Estimates, from a fitted model

# ML-estimated highest zone-centre phonon frequency [cm⁻¹]; ML-estimated elastic modulus [GPa]; ML-estimated energy of formation [eV per atom]
TaCoO4: 880 257 -2.3
hafnium lanthanum carbide Hf0.25La0.75C0.98: 800 136 -0.53
K2AsH5O6 [P21/c]: 2700 31.6 -1.4
magnesium tin oxide MgSnO4: 810 198 -1.9
P2PbO7 [P21/c]: 1200 84 -2.0
Nd0.2Ca1.8NiO4: 680 152 -2.4
Cd(HS)2: 2700 24.2 -0.39
calcium ruthenium platinum oxide CaRu0.18Pt0.82O3: 680 177 -1.9